Approximate values: calculated results with some random noise added.

Next is V_Ir-mediated Mn_Ir diffusion in cubic Ir (Fm-3m, fcc), where approximate r2SCAN meta-GGA puts the Qd at about 4.0 eV.
The Qd that approximate r2SCAN meta-GGA assigns to V_Au-mediated Ge_Au diffusion in cubic Au (Fm-3m, fcc) is 0.4 eV.
The approximate r2SCAN meta-GGA value of the Qd for V_Pt-mediated Pd_Pt diffusion in cubic Pt (Fm-3m, fcc) is about 2.1 eV.
With the approximate r2SCAN meta-GGA functional, the Qd for V_Ir-mediated Mo_Ir diffusion in cubic Ir (Fm-3m, fcc) works out to 4.8 eV.
For V_W-mediated Zr_W diffusion in cubic W (Im-3m, bcc), the Qd at the approximate r2SCAN meta-GGA level of theory is 5.35 eV.
The short answer is that the approximate r2SCAN meta-GGA Qd for V_Nb-mediated Ru_Nb diffusion in cubic Nb (Im-3m, bcc) is 4.5 eV.
